Machine-learning estimates, not calculations

Within ML-estimated HSE06, the K_i-Au_Si complex in Si-I (remark: shallow levels aren't counted) is found to have a (0/1-) level relative to the valence band maximum of 0.84 eV.

Within surrogate HSE06, Re on La's site next to interstitial H in rhombohedral LaAlO3 (R-3c) (remark: shallow levels aren't counted) is found to have a (0/1-) level relative to the valence band maximum of 3.98 eV.

The Si_S-C_S complex in 2H-MoS2 was studied in estimated HSE06 (remark: shallow levels aren't counted), where its (0/1-) level relative to the valence band maximum equals 0.87 eV.

Within surrogate HSE06, the C_i-Hf_C complex in 4H-SiC (P6_3mc, No. 186) (remark: shallow levels aren't counted) is found to have a (2+/1+) level relative to the valence band maximum of 1.6 eV.

The Pd_Ge-B_Ge complex in diamond-cubic Ge was studied in estimated HSE06 (remark: shallow levels aren't counted), where its (1-/2-) level relative to the valence band maximum equals 0.7 eV.

Mg on Sn's site next to Y on Sn's site in α-SnO (P4/nmm) was studied in ML-HSE06 (remark: shallow levels aren't counted), where its (1+/1-) level relative to the valence band maximum equals 0.22 eV.

The V_W-Se_S complex in 2H-WS2 (P6_3/mmc, No. 194) was studied in surrogate HSE06 (remark: shallow levels aren't counted), where its (0/1-) level relative to the valence band maximum equals 0.26 eV.

The Si_Sr-P_Ti complex in tetragonal SrTiO3 was studied in ML-HSE06 (remark: shallow levels aren't counted), where its (3+/1+) level relative to the valence band maximum equals 3.02 eV.

Sb on Sn's site next to Si on O's site in rutile SnO2 (P42/mnm) was studied in surrogate HSE06 (remark: shallow levels aren't counted), where its (5+/3+) level relative to the valence band maximum equals 1.24 eV.

K on Zn's site next to Y on Zn's site in InGaZnO4 (P2/m) (an ordered alloy) was studied in estimated HSE06 (remark: shallow levels aren't counted), where its (2+/1+) level relative to the valence band maximum equals 0.32 eV.

Zn on Ga's site next to Zn on Ga's site in zinc-blende GaP (F-43m) was studied in ML-estimated HSE06 (remark: shallow levels aren't counted), where its (0/1-) level relative to the valence band maximum equals 0.06 eV.

I on O's site next to Sb on Hf's site in HfZrO4 (Pc) (an ordered alloy) was studied in ML-HSE06 (remark: shallow levels aren't counted), where its (2+/0) level relative to the valence band maximum equals 3.67 eV.

Within ML-estimated HSE06, Si on Al's site next to interstitial Be in wurtzite AlN (P63mc) (remark: shallow levels aren't counted) is found to have a (3+/1+) level relative to the valence band maximum of 3.09 eV.

Within ML-estimated HSE06, the In_Ti-In_Ti complex in anatase (TiO2) (remark: shallow levels aren't counted) is found to have a (0/2-) level relative to the valence band maximum of 1.11 eV.

Within surrogate HSE06, the Sc_La-Ba_La complex in hexagonal La2O3 (remark: shallow levels aren't counted) is found to have a (1+/0) level relative to the valence band maximum of 0.69 eV.

The W_B-Mg_B complex in c-BN was studied in ML-estimated HSE06 (remark: shallow levels aren't counted), where its (1+/0) level relative to the valence band maximum equals 3.18 eV.